Estimates for ideal, clean interfaces

Calculations on a Ta2N (10-10) (P-31m)/Ba3SnO (110) (Pm-3m) junction with ML-predicted r2SCAN+rVV10 yield a work of separation of 1.6 J/m².
Calculations on P63/mmc AuSn(0001) on Cmcm ZrSi2(021) with ML-predicted r2SCAN+rVV10 yield a work of separation of 2.21 J/m².